Estimates, from a fitted model

# ML-estimated bulk modulus [gigapascals]; ML-estimated formation enthalpy [eV/atom]
Na2CoO4: 43, -1.27
orthorhombic ruthenium dinitride [Pnnm]: 330, 0.26
Ho13Sc3O24: 160, -3.94
hexagonal VCoC2 [P-6m2]: 260, -0.19
Cs3MgIn3B2I20: 10, -0.79
Ca2FeSi14P21: 64, -0.36
F2: 4.0, -0.22
NaAlV3O8: 90, -2.68